# Output of a DFT surrogate for real and hypothetical materials (not calculations)

We ran ML-r²SCAN+U on ScAlCr₂O₆ [R3] (calculated at 300 K) and found that its isotopically pure lattice thermal conductivity is 21.0 W/(m K). We ran ML-r2SCAN meta-GGA on BaRaHf₂W₂O₁₂ [Pc] (calculated at 300 K) and found that its isotopically pure lattice thermal conductivity is 1.55 W/(m K). When LuF3 [R-3c] (at 300 K) is calculated with ML-r²SCAN+U, the isotopically pure lattice thermal conductivity is 3.20 W/(m K). We ran ML-r2SCAN meta-GGA on CrAgSeS [P63/mmc] (at 300 K) and found that its isotopically pure lattice thermal conductivity is 2.57 W/(m K).